Neural-network predictions (not first-principles results).

* PtAu3 (Pm-3m, #221), Au–Pt antisite pair, charge: 0: ML-r²SCAN formation energy of a close antisite pair 0.15 eV
* Ta3Ti4Mn4Be2Fe2 (Imm2, #44): ML-r²SCAN ΔEf -0.13 eV atom⁻¹
* PuTaB4 (010) surface (Cmmm, #65): ML-r²SCAN WF 3.28 eV
* Rb2U2CuRh2O10 (Pm, #6): ML-r2SCAN+U effective hole mass 6.1 m0